compound, space group, case, theory, result
Be4PoTe3, Pmn21, (110) surface plane, an ML model of the study of adsorption in HSE06 (starting from r2SCAN's structures), DFT-HSE06 adsorption energy of atomic oxygen 0.33 eV
LaCo3Si7, R-3c, (10-14) surface plane, ML-RPBE, OH adsorption energy (RPBE) -0.96 eV